# Predictions of a model fitted to DFT for real and hypothetical materials

Task: estimate the ML-r2SCAN+rVV10 result for amorphous Hf₂₆.₉Bi₆.₉Al₄.₆O₄₂.₅N₁₉.₁ (remark: a learned potential made the glass).
Answer: density 9.1 g/cm3

Task: estimate the ML-r2SCAN+rVV10 result for the Pd(110)/single-layer Bi₂Te₃ contact.
Answer: work of adhesion W_adh for rigid separation 2.6 J m-2